Estimates from a network trained on simulations for materials that may not exist (not simulated directly):

Formula  Symmetry  Case  Functional  Remark  Result
GaAs–GaAs0.375P0.625 heterointerface (substrate: GaAs0.1875P0.8125(001))  -  -  ML-HSE06 + spin-orbit coupling  this method failed a lab check  hole barrier from the first layer into the second 0.42 eV
Ca4Zn3Cd4S11  P2/m  -  ML-r²SCAN  -  bulk modulus 60 GPa
Sr2PO4  P2_1/c  -  ML-HSE06, on the structure from r2SCAN+U  -  electronic permittivity 2.89
K4Mn3Tl8Br18  Cmmm  -  ML-r2SCAN+rVV10  without LO-TO splitting  highest zone-center phonon 179 cm-1
Ti3Ir2Pt  P2_12_12_1  -  ML-r²SCAN  -  predicted band gap 0.00 eV
AgLiHgSiS4  I-4  (103) surface  ML-r²SCAN  -  surface energy 0.45 J/m2
GdZr6IrN3  P4_2/mmc  -  ML-r2SCAN, quasi-harmonic to first order  -  mean linear thermal expansion at 300 K by r2SCAN 6.8 10⁻⁶/K
SmOBr  P4/nmm  at 300 K  ML-r²SCAN  -  isotopically pure lattice thermal conductivity 6.0 W/(m K)